Estimates, from a fitted model

Columns: ML-estimated elastic constant C13 [GPa]; ML-estimated formation enthalpy [eV/atom]; ML-estimated atomic volume Ω [Å³ per atom]; ML-estimated characteristic Debye temperature [kelvin]; ML-estimated melting point [K]
SrCu(CO₃)₂: 48.3 -1.9 11.93 396 1226
titanium orthosilicate: 136 -3.2 10.76 727 1677